## Ca3Ge2P (P-62m)
ML-r2SCAN results
predicted energy band gap: 0.00 eV

## Lu1 Np1 S2 (R$\bar{3}$m, rhombohedral)
ML-r2SCAN results
predicted energy band gap: 0.00 eV

## Nb1 P1 Se1 Te3 (C2/c, monoclinic)
ML-r2SCAN+rVV10 results
predicted energy band gap: 0.00 eV

## Ag4 As3 Ca2 Pb1 (P$\bar{4}$m2, tetragonal)
ML-r2SCAN results
predicted energy band gap: 0.00 eV